Estimated by a model fitted to DFT

With ML-r2SCAN+rVV10, we obtain for Cu2CdGeTe4(001) [I-42m] with a LiI(110) [Fm-3m] overlayer a W_sep of 0.35 J/m2.
With ML-r2SCAN+rVV10, we obtain for I4/mmm Gd2BiO2(101) on P42/nmc ZrO2(001) (remark: this method failed a lab check: work of separation) a W_sep of 1.58 J/m2.